Machine-learning estimates, not calculations

According to estimated r2SCAN+rVV10, a film of chromium(110) on Si-terminated A15-type trimolybdenum silicide (110) (remark: this method has passed no lab check, and failed one on pairs that react) has a work of separation of 4.29 J/m².
According to estimated r2SCAN+rVV10, a film of Sc3InN(100) on trichromium silicide (100) has a work of separation of 4.22 J/m².
At the estimated r2SCAN+rVV10 level, R-3m Ti8C5(0001) on P213 CoSi(100) shows a work of separation of 4.56 J/m².
At the estimated r2SCAN+rVV10 level, a film of Zr2Ni(110) on chromium aluminum carbide (0001) shows a work of separation of 4.33 J/m².
According to estimated r2SCAN+rVV10, P63/mmc Tm(0001) on R3m Sb2TeSe2(0001) (remark: this method failed a lab check: work of separation) has a work of separation of 2.05 J/m².
At the estimated r2SCAN+rVV10 level, a film of Mo2GaC(0001) on strontium dialuminate (100) (remark: this method failed a lab check: work of separation) shows a work of separation of 1.78 J/m².
At the estimated r2SCAN+rVV10 level, a film of platinum(111) on Al-terminated aluminium diboride-type aluminum diboride (0001) (remark: this method has passed no lab check, and failed one on pairs that react) shows a work of separation of 4.84 J/m².
At the estimated r2SCAN+rVV10 level, a film of tantalum phosphide (101) on MgAg(110) shows a work of separation of 2.05 J/m².
At the estimated r2SCAN+rVV10 level, a film of pentatitanium trisilicide (10-11) on Ti2InN(10-10) shows a work of separation of 2.45 J/m².
At the estimated r2SCAN+rVV10 level, a film of thallium(10-10) on aluminum(100) shows a work of separation of 1.12 J/m².
At the estimated r2SCAN+rVV10 level, a film of YIr2(111) on TbMg(100) shows a work of separation of 3.38 J/m².
At the estimated r2SCAN+rVV10 level, I41/a CaZnF4(112) on R-3m RbLaS2(0001) shows a work of separation of 0.3 J/m².
According to estimated r2SCAN+rVV10, a film of TaRu(110) on Ti3O(0001) has a work of separation of 4.92 J/m².
At the estimated r2SCAN+rVV10 level, a film of vanadium(100) on strontium fluoride (110) (remark: this method failed a lab check: work of separation) shows a work of separation of 0.81 J/m².
According to estimated r2SCAN+rVV10, a film of Zr3AlN(001) on indium phosphide (110) (remark: this method failed a lab check: work of separation) has a work of separation of 2.2 J/m².
At the estimated r2SCAN+rVV10 level, a film of ZrIr3(110) on platinum dioxide (010) (remark: this method failed a lab check: work of separation) shows a work of separation of 4 J/m².